# Output of a DFT surrogate

a-CuTiP (atomic ratio Cu:Ti:P = 67:18:15)
functional: ML-r²SCAN
remark: a learned potential made the glass
mass density (ρ): 7.25 g cm⁻³

Al2 Ni1 Si1 (10-12) surface (P-3m1, #164)
functional: ML-r²SCAN
surface formation energy: 1.23 J/m^2

Sr3GeO (Pnma), Al on Ge's site
functional: ML-HSE06
remark: further charges may be stable
(-/0) acceptor level above the valence band: 0.26 eV

Cd1 Mg2 Se3 (P-3m1, #164)
functional: ML-r²SCAN+rVV10
estimated electronic band gap: 1.44 eV

Hf1 P4 Sn1 Zn2 (I-4, #82), tin antisite on the zinc site
functional: ML-HSE06
remark: further charges may be stable
(0/+) donor level above the valence band: 1.52 eV

BL ThS3
functional: ML-r²SCAN+rVV10
remark: this method failed a lab check
interfacial work of separation: 0.279 J/m^2

B7 Co12 Zr2 (P-6, #174)
functional: ML-r²SCAN
remark: without LO-TO splitting
top zone-centre optical mode: 649 cm-1

Ra2Cd4SnAs3P3 (P21/c)
functional: ML-r²SCAN+rVV10
shear elastic modulus: 29.4 GPa

Cs2 H4 Zn1 (Pnma, #62)
functional: ML-r²SCAN
electron effective mass: 0.79 m₀

Rh(001) coating on WC-terminated W2C(110) (ζ-Fe2N structure)
functional: ML-r²SCAN+rVV10
remark: this method failed a lab check
ideal work of separation (W_sep): 5.12 J/m^2

ScGe2(010) (Cmcm) contact on RbIO3(11-20) (R3m)
functional: ML-r²SCAN+rVV10 with HSE06 band edges
remark: this method failed a lab check
n-type Schottky barrier height: 1.01 eV

Mn3 Rh13 (R-3m, #166)
functional: ML-r²SCAN
incompressibility: 232 GPa

a-NdTaO4/4H-SiC insulator-semiconductor interface
functional: ML-r²SCAN with hybrid band edges
remark: a learned potential made the glass; this method failed a lab check; 4f levels left out
electron barrier height: 0.33 eV

Al(111) (Fm-3m) contact on Y2O3(110) (Ia-3)
functional: ML-r²SCAN+rVV10 with HSE06 band edges
remark: this method failed a lab check
n-type Schottky barrier height: 1.25 eV

V2AlC(0001) (P6_3/mmc) contact on CdS(10-10) (P6_3mc)
functional: ML-r²SCAN+rVV10 with HSE06 band edges
remark: this method failed a lab check
n-type Schottky barrier height: 0.19 eV

melt-quenched amorphous Si–Al–Ta–O (27.8 at.% Si, 3.4 at.% Al, 2.3 at.% Ta and 66.5 at.% O)
functional: ML-r²SCAN
remark: a learned potential made the glass
formation energy per atom: -2.93 eV/atom